# Machine-learning estimates for real and hypothetical materials

Calculations on amorphous silicon-arsenic-selenium (17 at.% Si, 17 at.% As and 66 at.% Se) with ML-DFT-r2SCAN (remark: a learned potential made the glass) yield a DC dielectric constant of 7.43.
With ML-DFT-r2SCAN, we obtain for amorphous (Ti0.53Ge0.47)O2 (remark: a learned potential made the glass) a DC dielectric constant of 13.7.
With ML-DFT-r2SCAN, we obtain for amorphous Sn70Si20Ge10 oxide (remark: a learned potential made the glass) a DC dielectric constant of 11.7.
With ML-DFT-r2SCAN, we obtain for amorphous Ga-Si-In-O (cation ratio Ga:Si:In = 58:33:9) (remark: a learned potential made the glass) a DC dielectric constant of 8.6.
With ML-DFT-r2SCAN, we obtain for amorphous Al-Hf-O (cation ratio Al:Hf = 73:27) (remark: a learned potential made the glass) a DC dielectric constant of 11.4.
Calculations on amorphous germanium-antimony-tellurium-selenium (41 at.% Ge, 9 at.% Sb, 26 at.% Te and 24 at.% Se) with ML-DFT-r2SCAN (remark: a learned potential made the glass) yield a DC dielectric constant of 28.3.
Calculations on amorphous Te-doped Ta2O5 (21 cation % Te) with ML-DFT-r2SCAN (remark: a learned potential made the glass) yield a DC dielectric constant of 19.8.
Calculations on amorphous Si31.4Mg9.9O30.5N28.2 with ML-DFT-r2SCAN (remark: a learned potential made the glass) yield a DC dielectric constant of 7.8.
With ML-DFT-r2SCAN, we obtain for amorphous Ag37Zn36Sn27 oxide (remark: a learned potential made the glass) a DC dielectric constant of 15.3.
Calculations on amorphous Si-Na-Ti-Al-O (cation ratio Si:Na:Ti:Al = 46:25:15:14) with ML-DFT-r2SCAN (remark: a learned potential made the glass) yield a DC dielectric constant of 6.75.
With ML-DFT-r2SCAN, we obtain for amorphous Si37.4La3.3O18.4N40.9 (remark: a learned potential made the glass) a DC dielectric constant of 9.0.
With ML-DFT-r2SCAN, we obtain for amorphous Si58Fe33Ge9 oxide (remark: a learned potential made the glass) a DC dielectric constant of 5.66.
With ML-DFT-r2SCAN, we obtain for amorphous Sb27W14Ag9Se50 (remark: a learned potential made the glass) a DC dielectric constant of 22.9.
With ML-DFT-r2SCAN, we obtain for amorphous Hf-Si-Ta-O (cation ratio Hf:Si:Ta = 66:25:9) (remark: a learned potential made the glass) a DC dielectric constant of 13.7.
With ML-DFT-r2SCAN, we obtain for amorphous Ta-Al-O (cation ratio Ta:Al = 56:44) (remark: a learned potential made the glass) a DC dielectric constant of 12.8.
With ML-DFT-r2SCAN, we obtain for amorphous W-La-O (cation ratio W:La = 51:49) (remark: a learned potential made the glass) a DC dielectric constant of 15.5.
Calculations on amorphous potassium-carbon-hydrogen (20 at.% K, 59 at.% C and 21 at.% H, density 1.795 g/cm³) with ML-DFT-r2SCAN (remark: a learned potential made the glass) yield a DC dielectric constant of 7.34.
With ML-DFT-r2SCAN, we obtain for amorphous Hf54Pb46 oxide (remark: a learned potential made the glass) a DC dielectric constant of 21.1.
Calculations on amorphous Se54Zn46 oxide with ML-DFT-r2SCAN (remark: a learned potential made the glass) yield a DC dielectric constant of 9.9.
Calculations on amorphous (Ge0.72Hf0.28)O2 with ML-DFT-r2SCAN (remark: a learned potential made the glass) yield a DC dielectric constant of 9.0.
With ML-DFT-r2SCAN, we obtain for amorphous Si36.6Ca2.8O30.3N30.3 (remark: a learned potential made the glass) a DC dielectric constant of 6.92.
Calculations on amorphous Mg49.5B6.7O12.3N31.5 with ML-DFT-r2SCAN (remark: a learned potential made the glass) yield a DC dielectric constant of 11.0.
With ML-DFT-r2SCAN, we obtain for amorphous Si36.1Zr3.6O22.3N38 (remark: a learned potential made the glass) a DC dielectric constant of 8.2.
With ML-DFT-r2SCAN, we obtain for amorphous Ba52Hf36Ti12 oxide (remark: a learned potential made the glass) a DC dielectric constant of 15.0.